Crystal	Symmetry	System	Theory	Remark	Result
monolayer PbI2 on Pb(111)	-	-	ML-r2SCAN+rVV10 with HSE06 band edges	this method failed a lab check	n-SBH -0.30 eV
crystalline W3MoC4 on amorphous HfO2	-	-	ML-r²SCAN	a learned potential made the glass; this method failed a lab check	Φm,eff 4.24 eV
P-3m1 Yb2O2Se(01-11) on R-3 ZnPtF6(01-12)	-	-	ML-r2SCAN+rVV10 with HSE06 band edges	-	valence band offset of Yb₂O₂Se with respect to ZnPtF₆ 3.13 eV
CaNbSi	Cmmm, no. 65	-	ML-r2SCAN+rVV10	-	shear modulus of elasticity 38.8 GPa
Ag₂GaHf	Fm-3m, no. 225	(311) surface	ML-r²SCAN	-	vacuum work function 4.19 eV
melt-quenched amorphous Si₀.₆₂Ca₀.₃₈O₀.₆₂N₀.₆₇	-	-	ML-r2SCAN+rVV10	a learned potential made the glass	density ρ 2.90 g/cm3
Cmcm AgCuS(110) on Immm CsS(101), fit 3	-	-	ML-r2SCAN+rVV10 with HSE06 band edges	-	valence band offset of AgCuS with respect to CsS 0.94 eV
a-SiO₂/a-HfO₂ (oxide layer: 75% Nb + 25% Sn)	-	-	ML-r²SCAN	a learned potential made the glass; this method failed a lab check; the HfO2 is largely crystalline	threshold voltage shift ΔVth -0.217 V